Machine-learning estimates, not calculations

cubic PtAl (111)/rhombohedral RbSmO2 (0001) stack / ML-r²SCAN+rVV10 (remark: this method failed a lab check: work of separation) / work of separation 0.72 J/m²
P-6m2 MoP(10-10) on Fm-3m NaCl(100) / ML-r²SCAN+rVV10 (remark: this method failed a lab check: work of separation) / work of separation 0.3 J/m²